These calculated values have been blurred a little, so none is exact

Crystal & Symmetry & Case & Method & Remark & Result \\
\hline
zincblende GaAs & - & Be atom occupying a Ga lattice site next to a Mg atom occupying a Ga lattice site & approximate DFT-HSE06 & - & association energy (positive = bound) for Fermi level at the valence band maximum -0.33 eV \\
bixbyite In2O3 & Ia-3 & vacancy of O next to interstitial H & approximate DFT-HSE06 & the atom fills the vacancy & association energy (positive = bound) for V_{O}^{+1} + H_{i}^{+1} + e⁻ ⇌ (V_{O}-H_{i})^{+1} 0.37 eV \\
2H-MoS2 & - & W atom occupying a Mo lattice site next to a Mo vacancy & approximate DFT-HSE06 & W_Mo–v_Mo(-3) may not be converged; v_Mo(-3) may not be converged & association energy (positive = bound) for W_{Mo}^{0} + V_{Mo}^{-3} ⇌ (W_{Mo}-V_{Mo})^{-3} 0.07 eV \\
sapphire (Al2O3) & - & N atom occupying an O lattice site next to a Zr atom occupying an Al lattice site & approximate DFT-HSE06 & - & association energy (positive = bound) for neutral pair from neutral constituents 4.11 eV \\